Surrogate-model predictions

Compound & Functional & Interfacial energy γ [J m⁻²] \\
\hline
Ti2Cu3 on 4H-SiC(0001) & ML-r2SCAN meta-GGA & 1.15 \\
PtSi on AlN(0001) & ML-r2SCAN meta-GGA & 1.57 \\
CaSi2/CdS(10-10) Schottky junction & ML-r2SCAN meta-GGA & -1.54 \\
CoGa/GaN(0001) Schottky junction & ML-r2SCAN meta-GGA & 1.36 \\
Sr5Si3 on GaAs(001) & ML-r2SCAN meta-GGA & -0.91 \\
V3B2/O-terminated diamond(110) Schottky junction & ML-r2SCAN meta-GGA & -2.30 \\
VNi3/ZnTe(110) Schottky junction & ML-r2SCAN meta-GGA & 1.27 \\
MgIr2/AlGaN2(10-10) Schottky junction & ML-r2SCAN meta-GGA & 1.61 \\